Machine-learning estimates, not calculations

estimated r²SCAN+rVV10 predicts that orthorhombic Bi2SiO5 (110) with a hexagonal Hf5Si3 (10-10) overlayer (remark: this method failed a lab check: work of separation) has an interfacial work of separation of 3.42 J m-2. estimated r²SCAN+rVV10 gives orthorhombic ThS2 (001) with a tetragonal Cr5B3 (112) overlayer (remark: this method failed a lab check: work of separation) an interfacial work of separation of 2.62 J m-2. estimated r²SCAN+rVV10 predicts that cubic BaNbO3 (100) with a rhombohedral Ti5Al2C3 (0001) overlayer has an interfacial work of separation of 2.69 J m-2. estimated r²SCAN+rVV10 gives cubic Nb3Au (100) with a tetragonal Fe2B (211) overlayer an interfacial work of separation of 4.05 J m-2. estimated r²SCAN+rVV10 gives hexagonal Ru (10-10) with an orthorhombic Ru4Si3 (010) overlayer an interfacial work of separation of 4.92 J m-2. estimated r²SCAN+rVV10 predicts that cubic KCl (100) with a cubic YZn (100) overlayer (remark: this method failed a lab check: work of separation) has an interfacial work of separation of 0.35 J m-2. estimated r²SCAN+rVV10 gives cubic Pt (111) with a hexagonal Zr5Ge3 (0001) overlayer an interfacial work of separation of 4.7 J m-2. estimated r²SCAN+rVV10 gives tetragonal LaOF (101) with a tetragonal NbAs (101) overlayer (remark: this method failed a lab check: work of separation) an interfacial work of separation of 0.98 J m-2.